Machine-learning estimates for possibly hypothetical materials (not first-principles results):

K2RuONI5 (Pnma) / ML-r2SCAN+rVV10 / CBM effective mass 1.18 m₀
Bi2 Mn1 Ni1 O6 (C2/c) / ML-r2SCAN+U / CBM effective mass 0.74 m₀
H1 K1 O2 Si1 (Pccn) / ML-r2SCAN+rVV10 / CBM effective mass 0.81 m₀
O5 Sb2 (Pcca) / ML-r2SCAN+rVV10 / CBM effective mass 0.260 m₀
K5InSe4 (Pmn21) / ML-r2SCAN+rVV10 / CBM effective mass 0.34 m₀
Co3 Er1 Fe2 O6 (P4/mmm) / ML-r²SCAN / CBM effective mass 0.65 m₀
Ba2 K6 Sr1 Te6 (R-3) / ML-r2SCAN+rVV10 / CBM effective mass 0.47 m₀
Cu2 F7 Li1 Tl2 (P-4m2) / ML-r2SCAN+U+rVV10 / CBM effective mass 6.5 m₀